Estimates for ideal, clean interfaces

| Crystal | Method | Remark | Result |
|---|---|---|---|
| tetragonal Ba<sub>4</sub>Sb<sub>2</sub>O(001) covered by rhombohedral YI<sub>3</sub>(0001) | ML-r2SCAN+rVV10 | - | work of separation (WoS) 0.23 J m⁻² |
| orthorhombic YF<sub>3</sub>(101) covered by cubic CoAl(111) | ML-r2SCAN+rVV10 | this method failed a lab check: work of separation | work of separation (WoS) 0.84 J m⁻² |
| hexagonal MoTe<sub>2</sub>(0001) covered by hexagonal AlN(0001)B | ML-r2SCAN+rVV10 | - | work of separation (WoS) 0.55 J m⁻² |
| monoclinic NdS<sub>2</sub>(010) covered by cubic BaSnO<sub>3</sub>(100) | ML-r2SCAN+rVV10 | - | work of separation (WoS) 1.24 J m⁻² |
| cubic CaO(100) covered by rutile-type IrO<sub>2</sub>(110) | ML-r2SCAN+rVV10 | this method failed a lab check: work of separation | work of separation (WoS) 0.99 J m⁻² |
| cubic InSb(110) covered by hexagonal Re(10-10) | ML-r2SCAN+rVV10 | this method failed a lab check: work of separation | work of separation (WoS) 2.24 J m⁻² |
| P-3m1 Ta2C(0001) on Pm-3m TiRe(110) | ML-r2SCAN+rVV10 | - | work of separation (WoS) 6.01 J m⁻² |
| cubic Nb<sub>3</sub>Sn(111) covered by hexagonal Hf<sub>5</sub>Si<sub>3</sub>(0001) | ML-r2SCAN+rVV10 | - | work of separation (WoS) 4.4 J m⁻² |
| P3121 Te(10-10) on P-3m1 MgI2(0001) | ML-r2SCAN+rVV10 | - | work of separation (WoS) 0.18 J m⁻² |
| cubic LaPb<sub>3</sub>(100) covered by cubic ZrN(100) | ML-r2SCAN+rVV10 | - | work of separation (WoS) 1.29 J m⁻² |
| GaSe(0001) (P6<sub>3</sub>/mmc) covered by hexagonal TaSi<sub>2</sub>(0001) | ML-r2SCAN+rVV10 | this method failed a lab check: work of separation | work of separation (WoS) 0.55 J m⁻² |
| α-CaF<sub>2</sub>(111) covered by antifluorite K<sub>2</sub>S(111) | ML-r2SCAN+rVV10 | - | work of separation (WoS) 0.21 J m⁻² |
| interface between K(110) and RuB<sub>2</sub>(210) (ruthenium diboride structure) | ML-r2SCAN+rVV10 | this method has passed no lab check, and failed one on pairs that react | interfacial cleavage energy 1.35 J m⁻² |
| orthorhombic Pd<sub>3</sub>B(001) covered by B2 TmTl(110) | ML-r2SCAN+rVV10 | - | work of separation (WoS) 3.13 J m⁻² |
| Pnma TiB(210) on Im-3m Ta(110) | ML-r2SCAN+rVV10 | - | work of separation (WoS) 4.68 J m⁻² |
| P63/mcm Hf5Al3N(10-10) on P63/mcm Hf5Si3(10-10) | ML-r2SCAN+rVV10 | - | work of separation (WoS) 4.44 J m⁻² |